Si0.75Ge0.25/Si on Si0.3125Ge0.6875(001) by ML-HSE06 + SOC (remark: this method failed a lab check) → hole barrier from the first layer into the second 0.12 eV
In0.75Al0.25As/In0.4375Al0.5625As on AlAs0.6875P0.3125(001) by ML-HSE06 + SOC (remark: this method failed a lab check) → hole barrier from the first layer into the second 0.28 eV
gallium antimonide–indium antimonide heterointerface on a (001) GaSb substrate by ML-HSE06 + SOC (remark: this method failed a lab check) → hole barrier from the first layer into the second -0.31 eV
In₀.₈₁₂₅Al₀.₁₈₇₅As₀.₅P₀.₅–Cd₀.₁₈₇₅Mg₀.₈₁₂₅Se heterointerface on a (110) InP substrate by ML-HSE06 + SOC (remark: this method failed a lab check) → hole barrier from the first layer into the second 1.34 eV
In₀.₈₁₂₅Ga₀.₁₈₇₅As–In₀.₈₇₅Al₀.₁₂₅P heterointerface on a (001) GaSb substrate by ML-HSE06 + SOC (remark: this method failed a lab check) → hole barrier from the first layer into the second 0.30 eV
GaAs/GaAs0.9375Sb0.0625 on GaAs(001) by ML-HSE06 + SOC (remark: this method failed a lab check) → hole barrier from the first layer into the second -0.12 eV
Al0.9375Ga0.0625As/ZnS0.625Se0.375 on Zn0.25Mg0.75S(001) by ML-HSE06 + SOC (remark: this method failed a lab check) → hole barrier from the first layer into the second 0.89 eV
germanium–In₀.₀₆₂₅Al₀.₉₃₇₅As₀.₆₂₅P₀.₃₇₅ heterointerface on a (001) GaAs substrate by ML-HSE06 + SOC (remark: this method failed a lab check) → hole barrier from the first layer into the second 1.30 eV